{"formula": "Ga10Ge2Pb4S21", "sg": "P4_2/nmc, tetragonal", "xc": "ML-DFT (r2SCAN)", "hole effective mass [mₑ]": 3.13}
{"formula": "Sr2ZrAl3H3O10", "sg": "P1", "xc": "ML-DFT (r2SCAN)", "hole effective mass [mₑ]": 5.3}
{"formula": "Zn3I4Br2", "sg": "P-3m1", "xc": "ML-r2SCAN+rVV10", "hole effective mass [mₑ]": 1.35}
{"formula": "Li3La2Ta3SiO14", "sg": "Cmc2_1, orthorhombic", "xc": "ML-DFT (r2SCAN)", "hole effective mass [mₑ]": 4.9}